Estimated by a model fitted to DFT

ML-estimated HSE predicts that the Coᵢ-Beᵢ associate in monoclinic hafnium oxide (remark: shallow levels aren't counted) has an ε(+/0) − E_v of 4.26 eV.